Machine-learning estimates, not calculations

Compound	Space group	Case	Theory	Binding energy, neutral complex from neutral partners [eV]
monoclinic HfO2	P21/c	B substituting for Hf paired with an extra F atom between lattice sites at nearest-neighbour distance	ML-estimated HSE06	1.84